Machine-learning estimates, not calculations

Formula	Theory	Remark	W_sep [J/m²]
ScAl₃(111)/BaMoO₃(110) interface	ML-predicted r2SCAN+rVV10	-	1.8
Pm-3m VTc(111) on I4/mmm VNi3(112)	ML-predicted r2SCAN+rVV10	-	4.5
Al(111) on HfSi(210) (FeB structure)	ML-predicted r2SCAN+rVV10	this method has passed no lab check, and failed one on pairs that react	2.3
YPO₄(100) with a Cr(110) overlayer	ML-predicted r2SCAN+rVV10	this method failed a lab check: a work of adhesion's change between two substrates	1.2
B-terminated TaB₂(0001) with a Ni(111) overlayer	ML-predicted r2SCAN+rVV10	this method has passed no lab check, and failed one on pairs that react	4.4
W₂B(101)/tetragonal GeO₂(100) interface	ML-predicted r2SCAN+rVV10	this method failed a lab check: work of separation	2.5
TiAl(101) on Si3N4(10−10) (β-silicon nitride structure)	ML-predicted r2SCAN+rVV10	this method failed its lab check	3.1
Pnma SrNbO3(010) on P-43m Cu3TaSe4(100)	ML-predicted r2SCAN+rVV10	this method failed a lab check: work of separation	1.5
body-centered cubic W(100)/CaTe(100) interface	ML-predicted r2SCAN+rVV10	this method failed a lab check: work of separation	1.8
P63/mmc Nb4AlC3(0001) on Fd-3m MgAl2O4(111)	ML-predicted r2SCAN+rVV10	this method failed a lab check: work of separation	2.4
SrHg(100)/Ti₃AlC₂(0001) interface	ML-predicted r2SCAN+rVV10	-	2.6
ZrTe(101̄1)/Sr₄As₂O(001) interface	ML-predicted r2SCAN+rVV10	this method failed a lab check: work of separation	1.3